Estimated by a model fitted to DFT

ML-estimated r2SCAN+rVV10 gives Be (0001) on an orthorhombic perovskite-structured LaInO3 (001) substrate (remark: this method failed a lab check: a work of adhesion's change between two substrates) a work of separation of 1.75 J/m².

ML-estimated r2SCAN+rVV10 predicts that NiAl (110) on an anti-CdI2-structured Ta2C (0001) substrate (remark: this method has passed no lab check, and failed one on pairs that react) has a work of separation of 4.5 J/m².

ML-estimated r2SCAN+rVV10 predicts that P4/nmm TaMoN(001) on Pmn21 Cu2HgSiS4(010) (remark: this method failed a lab check: work of separation) has a work of separation of 1.15 J/m².

ML-estimated r2SCAN+rVV10 gives Fd-3m LiGa(100) on F-43m CdS(100) (remark: this method failed a lab check: work of separation) a work of separation of 1.48 J/m².

ML-estimated r2SCAN+rVV10 predicts that the Pt2Si (112) [I4/mmm]/YbIn (100) [Pm-3m] interface has a work of separation of 3.11 J/m².

ML-estimated r2SCAN+rVV10 gives the BaNbO3 (110) [Pm-3m]/PtIn2 (111) [Fm-3m] interface a work of separation of 0.98 J/m².

ML-estimated r2SCAN+rVV10 predicts that the ZnF2 (101) [P4_2/mnm]/AlTaO4 (001) [Pbcn] interface has a work of separation of 2.16 J/m².

ML-estimated r2SCAN+rVV10 predicts that the HfSe2 (0001) [P-3m1]/MoSe2 (0001) [P6_3/mmc] interface has a work of separation of 0.28 J/m².

ML-estimated r2SCAN+rVV10 predicts that F-43m ZnTe(110) on P4/nmm NaMgAs(001) has a work of separation of 0.24 J/m².

ML-estimated r2SCAN+rVV10 predicts that the ZrRh3 (100) [Pm-3m]/BaSnO3 (100) [Pm-3m] interface (remark: this method failed a lab check: work of separation) has a work of separation of 2.64 J/m².

ML-estimated r2SCAN+rVV10 gives Sr (001) on a TiSi2 (001) (C49 type) substrate (remark: this method has passed no lab check, and failed one on pairs that react) a work of separation of 1.43 J/m².

ML-estimated r2SCAN+rVV10 gives the Ir3Si4 (100) [Pnma]/LuS (100) [Fm-3m] interface a work of separation of 2.33 J/m².

ML-estimated r2SCAN+rVV10 predicts that the IrO2 (100) [P4_2/mnm]/FeSi (110) [P2_13] interface (remark: this method failed a lab check: work of separation) has a work of separation of 4.13 J/m².

ML-estimated r2SCAN+rVV10 gives the CaHCl (001) [P4/nmm]/CaSnO3 (100) [Pnma] interface a work of separation of 0.36 J/m².

ML-estimated r2SCAN+rVV10 predicts that the AlGaN2 (110) [Pmc2_1] [wurtzite (10-10)]/MoTe2 (0001) [P6_3/mmc] interface has a work of separation of 0.49 J/m².

ML-estimated r2SCAN+rVV10 predicts that I4/mmm Ba2PbO4(112) on F-43m AlSb(110) has a work of separation of 2.06 J/m².